# Neural-network predictions for real and hypothetical materials (not calculations)

At the ML-HSE06 level, P$_{i}$ in Ga$_3$BP$_4$ in P$\bar{4}$3m (remark: further charges may be stable) shows an ε(+/0) − E$_v$ of 0.89 eV.
According to ML-r²SCAN with HSE06 band edges, S$_{F}$ in BaSr$_2$F$_6$ in I4/mmm (remark: further charges may be stable) has an ε(+/0) − E$_v$ of 3.58 eV.
According to ML-r²SCAN with HSE06 band edges, C$_{N}$ in Sr$_2$VN$_3$ in Cmce (remark: further charges may be stable) has an ε(+/0) − E$_v$ of 0.48 eV.
According to ML-r²SCAN with HSE06 band edges, Sb$_{Sn}$ in Tb$_3$CuSnS$_7$ in P6$_3$ (remark: further charges may be stable; 4f levels left out) has an ε(+/0) − E$_v$ of 1.29 eV.
According to ML-DD-RSH-CAM, V$_{O}$ in Fe$_3$AlO$_6$ in R$\bar{3}$ (remark: further charges may be stable) has an ε(+/0) − E$_v$ of 3.37 eV.
At the ML-HSE06 level, In$_{Mo}$ in In$_6$MoO$_{12}$ in P2$_1$ (remark: further charges may be stable) shows an ε(+/0) − E$_v$ of 1.04 eV.
At the ML-r²SCAN with HSE06 band edges level, Cl$_{O}$ in AgGaO$_2$ in R$\bar{3}$m (remark: further charges may be stable) shows an ε(+/0) − E$_v$ of 2.01 eV.
According to ML-HSE06, N$_{S}$ in NdPS in Pnma (remark: further charges may be stable; 4f levels left out) has an ε(+/0) − E$_v$ of 0.19 eV.